Surrogate-model predictions

We ran ML-predicted r²SCAN+rVV10 on monoclinic Ni3Sn4(100) covered by tetragonal Pd4Se(110) and found that its interface separation energy is 3.4 J m⁻². We ran ML-predicted r²SCAN+rVV10 on orthorhombic Gd3NbO7(010) covered by tetragonal BaO2(001) and found that its interface separation energy is 0.7 J m⁻². When CuPd(110) in contact with Ti5Si3(10−10) is calculated with ML-predicted r²SCAN+rVV10 (remark: this method has passed no lab check, and failed one on pairs that react), the work of interfacial separation per unit area is 4.4 J m⁻². We ran ML-predicted r²SCAN+rVV10 on Fe2P-type Pd2Si(0001) covered by tetragonal Ni2B(101) and found that its interface separation energy is 3.7 J m⁻². We ran ML-predicted r²SCAN+rVV10 on Pm-3m ErMg(110) on I41/amd WB(001) and found that its interface separation energy is 3.5 J m⁻². When body-centered cubic W(100) covered by tetragonal W2B(211) is calculated with ML-predicted r²SCAN+rVV10, the interface separation energy is 6 J m⁻². We ran ML-predicted r²SCAN+rVV10 on Al(111) in contact with Ta2B(101) (remark: this method has passed no lab check, and failed one on pairs that react) and found that its work of interfacial separation per unit area is 3.7 J m⁻². When cubic TmAu(111) covered by fcc Cu(111) is calculated with ML-predicted r²SCAN+rVV10, the interface separation energy is 2.7 J m⁻². We ran ML-predicted r²SCAN+rVV10 on rhombohedral CaCN2(01-12) covered by cubic Nb3Sn(110) (remark: this method failed a lab check: work of separation) and found that its interface separation energy is 1.2 J m⁻². When orthorhombic InS(100) covered by orthorhombic ScSi(010) is calculated with ML-predicted r²SCAN+rVV10 (remark: this method failed a lab check: work of separation), the interface separation energy is 1.5 J m⁻². When tetragonal TaTe4(100) covered by hexagonal Re(0001) is calculated with ML-predicted r²SCAN+rVV10, the interface separation energy is 1.3 J m⁻². We ran ML-predicted r²SCAN+rVV10 on Zn(0001) on MoN-ended MoN(11−20) (δ-MoN structure) (remark: this method has passed no lab check, and failed one on pairs that react) and found that its work of interfacial separation per unit area is 2.1 J m⁻². When monoclinic BiVO4(110) covered by orthorhombic Sr2Ge(001) is calculated with ML-predicted r²SCAN+rVV10, the interface separation energy is 1.6 J m⁻². When Im-3m W(111) on Fm-3m HfC(100) is calculated with ML-predicted r²SCAN+rVV10, the interface separation energy is 3.1 J m⁻². We ran ML-predicted r²SCAN+rVV10 on cubic LuMg(100) covered by hexagonal La(0001) and found that its interface separation energy is 2.1 J m⁻². We ran ML-predicted r²SCAN+rVV10 on hexagonal BaAgSb(10-10) covered by cubic ZrN(100) (remark: this method failed a lab check: work of separation) and found that its interface separation energy is 0.7 J m⁻². We ran ML-predicted r²SCAN+rVV10 on orthorhombic CdP2(100) covered by hexagonal Zr(10-10) (remark: this method failed a lab check: work of separation) and found that its interface separation energy is 2.6 J m⁻². We ran ML-predicted r²SCAN+rVV10 on B1 TbTe(100) covered by cubic TaC(100) and found that its interface separation energy is 1.2 J m⁻². We ran ML-predicted r²SCAN+rVV10 on Mg(0001) on Si-ended La2SiO5(010) (X1 oxyorthosilicate structure) (remark: this method failed a lab check: a work of adhesion's change between two substrates) and found that its work of interfacial separation per unit area is 0.7 J m⁻². When cubic ZrN(100) covered by hexagonal LaGa2(0001) is calculated with ML-predicted r²SCAN+rVV10, the interface separation energy is 1.8 J m⁻². When tetragonal TiH2(112) covered by cubic CoSi(100) is calculated with ML-predicted r²SCAN+rVV10, the interface separation energy is 2.7 J m⁻². We ran ML-predicted r²SCAN+rVV10 on hexagonal Dy(0001) covered by monoclinic Pt6Si5(001) and found that its interface separation energy is 4.2 J m⁻². When body-centered cubic Mo(100) covered by cubic Nb3Pt(100) is calculated with ML-predicted r²SCAN+rVV10, the interface separation energy is 5 J m⁻². We ran ML-predicted r²SCAN+rVV10 on SiO2(100) (P4_12_12) covered by cubic BaSnO3(110) and found that its interface separation energy is 2.8 J m⁻².